At the ML-r2SCAN level, LaB3O6 [Imm2, no. 44] shows a high-frequency dielectric constant ε_∞ of 3.33.
According to ML-r2SCAN, ScZr2Sn [Cmcm, no. 63] has a shear modulus G of 45.3 GPa.
According to ML-r²SCAN+rVV10 with HSE06 band edges, trigonal BaMg2P2(0001)/cubic GaAs(110) has a valence band offset E_v(BaMg2P2) − E_v(GaAs) of -0.62 eV.
According to ML-r²SCAN+rVV10, a-Sn34C27Te11Se28 (remark: a learned potential made the glass) has an elastic modulus (E) of 31.7 GPa.
At the ML-r2SCAN level, an isolated Te solute atom in bcc Cr shows a solution energy relative to the elemental solute of 2.24 eV.
At the ML-r²SCAN+U level, BaSr2VF8 [P2/m, no. 10] shows a ΔH_f of -3.85 eV per atom.
According to ML-r²SCAN with HSE06 band edges, a Sc3RuC4/β-Ga2O3(100) stack (remark: this method failed a lab check) has a φ_Bn of 0.00 eV.
According to ML-HSE06, GdOBr (001) [P4/nmm, no. 129] (from the bulk band edges) has an ionization potential (IP) of 7.97 eV.
According to ML-r²SCAN+rVV10, bilayer ZrTe2 (remark: this method failed a lab check) has an ideal work of separation of 0.323 J m⁻².
According to ML-r²SCAN+rVV10, the (101) surface of Nb2W3Mo4 [I4/mmm] has a surface energy per unit area of 3.64 J m⁻².
According to ML-r²SCAN+rVV10, a-(Al2O3)0.587(TiO2)0.413 (remark: a learned potential made the glass) has an elastic modulus (E) of 153 GPa.
At the ML-r2SCAN level, LiY2SbO6 [P-1] shows a conduction-band effective mass of 0.63 m0.